Rough figures, taken from calculations and perturbed at random

zinc oxide (ZnO), substitutional chlorine impurity at the oxygen site paired with a substitutional fluorine impurity at the oxygen site
functional: approximate HSE
binding energy E_b for neutral pair from neutral constituents (positive if bound): -0.25 eV

alpha-alumina (No. 167), substitutional gallium impurity at the aluminum site paired with a substitutional titanium impurity at the aluminum site
functional: approximate HSE
binding energy E_b for Ga_Al^0 + Ti_Al^0 → (Ga_Al-Ti_Al)^0 (positive if bound): 0.1 eV

C (Fd-3m), O on C's site next to O on C's site
functional: approximate HSE
binding energy E_b for O_C^1+ + O_C^1+ → (O_C-O_C)^2+ (positive if bound): 4.61 eV

diamond cubic Si (Fd-3m), Bi on Si's site next to interstitial C
functional: approximate HSE
remark: the host may rearrange around Bi_Si–C_i(0)
binding energy E_b for Bi_Si^1+ + C_i^1- → (Bi_Si-C_i)^0 (positive if bound): 1.19 eV

monoclinic hafnium oxide (No. 14), substitutional fluorine impurity at the oxygen site paired with an oxygen vacancy defect
functional: approximate HSE
binding energy E_b for neutral pair from neutral constituents (positive if bound): 0.25 eV

4H-SiC (P63mc), Mg on Si's site next to O on C's site
functional: approximate HSE
binding energy E_b for Mg_Si^2- + O_C^1+ → (Mg_Si-O_C)^1- (positive if bound): 2.59 eV

2H-MoS2 (P63/mmc), P on S's site next to a vacancy of S
functional: approximate HSE
binding energy E_b for P_S^1- + Vac_S^0 → (P_S-Vac_S)^1- (positive if bound): -0.19 eV

bixbyite indium oxide (No. 206), substitutional carbon impurity at the oxygen site paired with a substitutional fluorine impurity at the oxygen site
functional: approximate HSE
binding energy E_b for C_O^2+ + F_O^1+ + 4 e⁻ → (C_O-F_O)^1- (positive if bound): 0.2 eV

cubic boron nitride (BN) (No. 216), substitutional carbon impurity at the nitrogen site paired with a substitutional magnesium impurity at the boron site
functional: approximate HSE
binding energy E_b for p-type limit, E_F = E_v (positive if bound): 1.12 eV

zinc-blende GaAs (F-43m), In on Ga's site next to interstitial Li
functional: approximate HSE
binding energy E_b for p-type limit, E_F = E_v (positive if bound): 0.34 eV

gallium nitride (GaN), substitutional carbon impurity at the gallium site paired with a substitutional sulfur impurity at the nitrogen site
functional: approximate HSE
binding energy E_b for C_Ga^1+ + S_N^1+ + e⁻ → (C_Ga-S_N)^1+ (positive if bound): 1.33 eV

aluminum arsenide (AlAs), substitutional beryllium impurity at the aluminum site paired with an aluminum vacancy defect
functional: approximate HSE
remark: Be_Al–v_Al can rearrange into a lower defect; v_Al can rearrange into a lower defect
binding energy E_b for E_F = E_v + E_g/2 (positive if bound): -0.19 eV

gallium antimonide (GaSb), substitutional beryllium impurity at the gallium site paired with a substitutional zinc impurity at the gallium site
functional: approximate HSE
binding energy E_b for Be_Ga^1- + Zn_Ga^1- → (Be_Ga-Zn_Ga)^2- (positive if bound): -0.24 eV

monoclinic zirconia, substitutional chlorine impurity at the oxygen site paired with a substitutional fluorine impurity at the oxygen site
functional: approximate HSE
binding energy E_b for n-type limit, E_F = E_c (positive if bound): 0.03 eV

germanium (Ge), aluminum substitutional paired with a nitrogen substitutional
functional: approximate HSE
binding energy E_b for Al_Ge^1- + N_Ge^1+ → (Al_Ge-N_Ge)^0 (positive if bound): 1.44 eV

monoclinic HZO (HfZrO4) (No. 7), substitutional lanthanum impurity at the hafnium site paired with an oxygen vacancy defect, long-range-ordered alloy
functional: approximate HSE
binding energy E_b for neutral pair from neutral constituents (positive if bound): 3.68 eV